Estimates, from a fitted model

Columns: ML-estimated shear modulus μ [GPa]; ML-estimated bulk modulus K [GPa]; ML-estimated formation enthalpy [eV/atom]
CrFePd: 67 151 -0.04
Zn$_{0.2}$Mg$_{0.8}$: 21.6 41.0 -0.05
P$_5$Ni: 62 97 -0.25
ScInRh4: 68 185 -0.55
Eu$_{0.94}$Nd$_{0.06}$: 8.7 12.4 -0.08
Si$_2$As$_2$O (Cmc2$_1$, No. 36): 24.3 37.4 -0.85
Rb$_{0.02}$Ag$_{0.98}$Br (Fm$\bar{3}$m, No. 225): 8.9 38.0 -0.54
AlNiC: 82 178 -0.20
LaBiO$_3$: 34.3 74 -2.50
Pt5Pb: 52 211 -0.09
CaS2 (Fm-3m): 32.2 61 -1.65
Pr0.97Ca0.03: 14.1 29.1 -0.06
PdPt$_3$: 64 262 -0.01
Na$_4$TiF$_8$: 22.9 38.2 -3.27
Ag$_2$NiH$_4$(SeO$_5$)$_2$: 16.7 44.0 -0.84
Na$_{0.97}$Rb$_{0.03}$Cl: 14.1 24.7 -2.14
Hf$_{0.03}$Sn$_{0.97}$Ge$_3$Te$_4$: 16.6 33.6 -0.24
Cu2Ga0.03Ge0.97O3: 28.1 85 -1.18
CNb$_2$: 111 236 -0.60
Gd2BaY2O7: 68 127 -3.73
CeAl$_2$Rh$_2$C: 65 146 -0.81
Ti$_3$Si$_{0.66}$Ge$_{0.34}$C$_2$: 136 175 -0.90
ZnZrNi$_2$Si$_2$: 86 156 -0.70
Ca0.9Sr0.1CO3: 32.9 71 -2.52